Estimates, from a fitted model

Columns: ML-estimated average volume per atom [Å³ per atom]; ML-estimated bulk modulus [GPa]; ML-estimated Youngs modulus [gigapascals]; ML-estimated thermal expansion coefficient [10⁻⁶ K⁻¹]
Na₂Be₂H₄NF₇ 10.56, 27, 36.2, 26.9
SmGaAuP2 20.2, 90, 108, 10.5
K₂H₁₄C₆S₂Cl₂O₉ 11.51, 15, 20.5, 30.2
BaBe₂P₂O₈ 11.84, 71, 114, 12.6
PrHfGe 24.0, 78, 114, 10.0
NdGaSb₄ 27.3, 54, 75, 13.7
CsEuZrH4 18.25, 24, 39.1, 21.0
Tm₀.₁Ho₀.₉Mg₃ 24.6, 45, 62, 18.1
Na₂Zn₂BaF₈ 13.40, 53, 63, 20.4
C₇Rb₄I₄FGaO 27.8, 14, 17.7, 28.4
CeS2O8 13.65, 36, 50, 13.2
Cr₆ReO₁₂ 9.97, 210, 246, 7.0
Ni₂BH₈C₄Br₂S₃ 13.93, 14, 22.1, 22.9
KVHAlO₅ 12.31, 54, 93, 14.8
InCuPSe5 24.5, 39, 45.7, 11.1
La₂SrBeO₅ 13.34, 130, 168, 12.7
Cu₂Si₃S₉F₁₆ 16.90, 15, 23.8, 20.9
SrSnNi 24.7, 53, 66, 16.0
Rb₅Cs₂NdF₁₀ 23.1, 27, 30.2, 29.3
Mg₄Pd₇As₅.₈Ge₀.₂ 16.52, 100, 81, 17.5
KPrZnTe₃ (Cmcm) 34.1, 22, 32.5, 21.9
K₄Ba₃Mn₂Cl₃F₁₅ 17.76, 32, 37.8, 23.5
Li4Ca2Mn6Sn3Ge5 18.32, 59, 100, 18.5
NaAsH₂OF₆ (Pnna) 12.00, 20, 27.5, 25.6